Machine-learning estimates, not calculations

1. monoclinic ZrO2, complex of a Cl atom occupying an O site and a Mn atom occupying a Zr site: ML-predicted HSE06 (remark: shallow levels aren't counted) depth of the +2/+1 level below the CBM 4.42 eV
2. corundum (Al2O3), one Zr atom in place of a host Al atom as a nearest neighbour of an interstitial Li atom: estimated HSE06 (remark: shallow levels aren't counted) transition level below conduction band (+2/+1) 2.58 eV
3. rock-salt MgO, nearest-neighbour pair of Fe on the Mg sublattice and the Ba-on-Mg substitution: ML-HSE06 (remark: shallow levels aren't counted) -1/-2 thermodynamic level below the CBM 0.04 eV